Estimated by a model fitted to DFT

According to estimated r2SCAN+rVV10, a film of Hf(10-11) (P6_3/mmc) on ZnGa2O4(110) (Fd-3m) (remark: this method failed a lab check: work of separation) has an interfacial work of separation of 3.68 J m⁻².
At the estimated r2SCAN+rVV10 level, a film of Sb(0001) (R-3m) on InP(111)A (F-43m) (remark: this method failed a lab check: work of separation) shows an interfacial work of separation of 0.54 J m⁻².
At the estimated r2SCAN+rVV10 level, R-3m RbPrSe2(10-14) on Fm-3m PbSe(110) shows an interfacial work of separation of 0.55 J m⁻².
According to estimated r2SCAN+rVV10, Pnma Cs2S(001) on I-42d MgGeP2(001) has an interfacial work of separation of 0.54 J m⁻².
According to estimated r2SCAN+rVV10, a film of W2C(010) (Pbcn) on ZrSi(001) (Cmcm) has an interfacial work of separation of 4.27 J m⁻².
According to estimated r2SCAN+rVV10, a film of YZn(100) (Pm-3m) on LaTe(100) (Fm-3m) has an interfacial work of separation of 1.29 J m⁻².
According to estimated r2SCAN+rVV10, a film of CoAl(110) (Pm-3m) on Nd(0001) (P6_3/mmc) has an interfacial work of separation of 3.06 J m⁻².
According to estimated r2SCAN+rVV10, a film of TiN(100) (Fm-3m) on BiOCl(001) (P4/nmm) (remark: this method failed a lab check: work of separation) has an interfacial work of separation of 0.56 J m⁻².
According to estimated r2SCAN+rVV10, a film of MoP(10-11) (P-6m2) on Zr2Si(211) (I4/mcm) has an interfacial work of separation of 3.65 J m⁻².
According to estimated r2SCAN+rVV10, a film of MgB2(10-11) (P6/mmm) on LaSe(100) (Fm-3m) has an interfacial work of separation of 1.29 J m⁻².
At the estimated r2SCAN+rVV10 level, P63/mmc BaAgSb(10-12) on Immm RbO(011) shows an interfacial work of separation of 0.32 J m⁻².
At the estimated r2SCAN+rVV10 level, P63/mmc Co(0001) on P63/mmc K3P(0001) (remark: this method failed a lab check: work of separation) shows an interfacial work of separation of 0.7 J m⁻².
According to estimated r2SCAN+rVV10, a film of NdCd(111) (Pm-3m) on Ti3AlC2(0001) (P6_3/mmc) has an interfacial work of separation of 3.04 J m⁻².
At the estimated r2SCAN+rVV10 level, P6222 NbSi2(10-10) on Pm-3m LaMg(100) shows an interfacial work of separation of 3.24 J m⁻².
According to estimated r2SCAN+rVV10, a film of W(100) (Im-3m) on NbB(001) (Cmcm) has an interfacial work of separation of 5.86 J m⁻².
According to estimated r2SCAN+rVV10, Pm-3m Ba3SnO(100) on P43212 Cu2S(101) (remark: this method failed a lab check: work of separation) has an interfacial work of separation of 1.83 J m⁻².
At the estimated r2SCAN+rVV10 level, a film of YB12(111) (Fm-3m) on ScB2(10-11) (P6/mmm) shows an interfacial work of separation of 4.51 J m⁻².
According to estimated r2SCAN+rVV10, P4mm BaTiO3(100) on P43212 Cu2S(101) has an interfacial work of separation of 0.73 J m⁻².
At the estimated r2SCAN+rVV10 level, a film of PtAl(111) (P2_13) on Re(0001) (P6_3/mmc) shows an interfacial work of separation of 3.71 J m⁻².
According to estimated r2SCAN+rVV10, a film of TbAs(100) (Fm-3m) on BaTe3(001) (P-42_1m) (remark: this method failed a lab check: work of separation) has an interfacial work of separation of 0.55 J m⁻².
According to estimated r2SCAN+rVV10, a film of BiPO4(0001) (P3_121) on PbF2(111) (Fm-3m) has an interfacial work of separation of 0.77 J m⁻².
At the estimated r2SCAN+rVV10 level, a film of Cd(0001) (P6_3/mmc) on ZrGe(110) (Pnma) shows an interfacial work of separation of 1.51 J m⁻².
According to estimated r2SCAN+rVV10, P-6m2 WC(10-10) on Pm-3m HfIr3(100) has an interfacial work of separation of 6.6 J m⁻².
At the estimated r2SCAN+rVV10 level, a film of Pt6Si5(001) (P2_1/m) on ThP(100) (Fm-3m) shows an interfacial work of separation of 2.34 J m⁻².
According to estimated r2SCAN+rVV10, Fd-3m Si(110) on F-43m ZnTe(110) has an interfacial work of separation of 1.19 J m⁻².
According to estimated r2SCAN+rVV10, a film of RhSi(100) (P2_13) on Mo2N(001) (I4_1/amd) has an interfacial work of separation of 2.89 J m⁻².
At the estimated r2SCAN+rVV10 level, a film of RuSb2(010) (Pnnm) on CdCl2(0001) (R-3m) shows an interfacial work of separation of 0.25 J m⁻².
At the estimated r2SCAN+rVV10 level, Cmcm Pd3Te2(021) on P-3m1 PdTe2(0001) shows an interfacial work of separation of 1.27 J m⁻².
According to estimated r2SCAN+rVV10, a film of Hf(10-10) (P6_3/mmc) on FeSi(100) (P2_13) (remark: this method failed a lab check: work of separation) has an interfacial work of separation of 4.44 J m⁻².
At the estimated r2SCAN+rVV10 level, Tl(0001) on TaN(10−11) (ε-TaN structure) (remark: this method has passed no lab check, and failed one on pairs that react) shows an interfacial work of separation of 1.39 J m⁻².
According to estimated r2SCAN+rVV10, a film of TiIr3(111) (Pm-3m) on OsAs2(010) (Pnnm) (remark: this method failed a lab check: work of separation) has an interfacial work of separation of 3.32 J m⁻².
At the estimated r2SCAN+rVV10 level, a film of CdS(11-20) (P6_3mc) on La2O2S(0001) (P-3m1) shows an interfacial work of separation of 0.48 J m⁻².